# Neural-network predictions for real and hypothetical materials (not calculations)

## Sb2TeSe2 (No. 160), Sb-site Sm
an ML model of the study of a defect (r2SCAN+rVV10, against HSE06's band edges) results
remark: further charges may be stable
E_form (mid-gap Fermi level, growth conditions favoring the defect): 0.46 eV

## BiScO3 (C2/c), Sc on Bi's site, in the growth that favours it most
ML-r2SCAN with HSE06 band edges results
remark: further charges may be stable
ΔH_f (E_F = E_VBM + E_g/2): 1.23 eV

## Ti3Cu3Sb4 (No. 220), Sb self-interstitial, growth conditions most conducive to defect formation
ML-r2SCAN with HSE06 band edges results
remark: further charges may be stable
ΔH_f (E_F = E_VBM + E_g/2): 3.28 eV

## Cd2BeSe3 (No. 44), Be on the Cd site, growth conditions most conducive to defect formation
ML-r2SCAN+rVV10 with HSE06 band edges results
remark: further charges may be stable
ΔH_f (E_F = E_VBM + E_g/2): 0.15 eV

## MgBeSn2P4 (No. 82), Mg-site vacancy, growth conditions most conducive to defect formation
ML-r2SCAN+rVV10 with HSE06 band edges results
remark: further charges may be stable
ΔH_f (E_F = E_VBM + E_g/2): 2.24 eV

## Mg4Se3S (No. 31), Mg-site Al
an ML model of the study of a defect (r2SCAN+rVV10, against HSE06's band edges, with one trapped carrier's self-interaction removed) results
remark: further charges may be stable
E_form (mid-gap Fermi level, growth conditions favoring the defect): -0.43 eV

## ZnAlSbTe (R3m), Sn on Sb's site, in the growth that favours it most
ML-r2SCAN with HSE06 band edges results
remark: further charges may be stable
ΔH_f (E_F = E_VBM + E_g/2): 0.32 eV

## BaRaNd4O8 (Fd-3m), Pm on Nd's site, in the growth that favours it most
ML-r2SCAN with HSE06 band edges results
remark: further charges may be stable
ΔH_f (E_F = E_VBM + E_g/2): -0.04 eV

## SrGeO3 (No. 61), O-site N, growth conditions most conducive to defect formation
ML-r2SCAN with HSE06 band edges results
remark: further charges may be stable
ΔH_f (E_F = E_VBM + E_g/2): 2.48 eV

## Cu2Hg3BeAl2Te8 (No. 81), Co interstitial
an ML model of the study of a defect (r2SCAN+rVV10, against HSE06's band edges) results
remark: further charges may be stable
E_form (mid-gap Fermi level, growth conditions favoring the defect): 1.90 eV

## BaTe3 (No. 113), Te-site I, growth conditions most conducive to defect formation
ML-r2SCAN+rVV10 with HSE06 band edges results
remark: further charges may be stable
ΔH_f (E_F = E_VBM + E_g/2): 0.87 eV

## HgGa2S4 (No. 82), Hg-site Al, growth conditions most conducive to defect formation
ML-r2SCAN+rVV10 with HSE06 band edges results
remark: further charges may be stable
ΔH_f (E_F = E_VBM + E_g/2): -0.09 eV

## FeP4O11 (No. 2), H interstitial, growth conditions most conducive to defect formation
ML-r2SCAN with HSE06 band edges results
remark: further charges may be stable
ΔH_f (E_F = E_VBM + E_g/2): 1.61 eV

## Mg7Be16N15 (C2/m), interstitial N, in the growth that favours it most
ML-r2SCAN with HSE06 band edges results
remark: further charges may be stable
ΔH_f (E_F = E_VBM + E_g/2): 3.38 eV

## Sr2In2O5 (No. 46), O-site N
an ML model of the study of a defect (r2SCAN+rVV10, against HSE06's band edges) results
remark: further charges may be stable
E_form (mid-gap Fermi level, growth conditions favoring the defect): 2.56 eV

## ZnGeAs2 (No. 122), Zn-site Au, growth conditions most conducive to defect formation
ML-r2SCAN with HSE06 band edges results
remark: further charges may be stable
ΔH_f (E_F = E_VBM + E_g/2): 0.77 eV

## HgS (No. 154), S-site N
an ML model of the study of a defect (r2SCAN+rVV10, against HSE06's band edges) results
remark: further charges may be stable
E_form (mid-gap Fermi level, growth conditions favoring the defect): 3.80 eV

## CaMg2Bi6S12 (No. 164), S-site vacancy, growth conditions most conducive to defect formation
ML-r2SCAN+rVV10 with HSE06 band edges results
remark: further charges may be stable
ΔH_f (E_F = E_VBM + E_g/2): 0.49 eV

## Bi2GeS4 (R-3m), V on Ge's site, in the growth that favours it most
ML-r2SCAN with HSE06 band edges results
remark: further charges may be stable
ΔH_f (E_F = E_VBM + E_g/2): 0.03 eV

## MgTiN2 (No. 166), Mg on the Ti site, growth conditions most conducive to defect formation
ML-r2SCAN with HSE06 band edges results
remark: further charges may be stable
ΔH_f (E_F = E_VBM + E_g/2): 1.27 eV

## CaSe (Fm-3m), Li on Ca's site, in the growth that favours it most
ML-r2SCAN+rVV10 with HSE06 band edges results
remark: further charges may be stable
ΔH_f (E_F = E_VBM + E_g/2): -0.03 eV

## Dy2Se3 (No. 70), Dy-site vacancy, growth conditions most conducive to defect formation
ML-r2SCAN+rVV10 with HSE06 band edges results
remark: further charges may be stable
ΔH_f (E_F = E_VBM + E_g/2): 2.11 eV

## AsS2 (No. 4), S-site Al, growth conditions most conducive to defect formation
ML-r2SCAN+rVV10 with HSE06 band edges results
remark: further charges may be stable
ΔH_f (E_F = E_VBM + E_g/2): 2.96 eV

## Zr3O3N2 (No. 63), Zr-site Sc
an ML model of the study of a defect (r2SCAN, against HSE06's band edges) results
remark: further charges may be stable
E_form (mid-gap Fermi level, growth conditions favoring the defect): 1.24 eV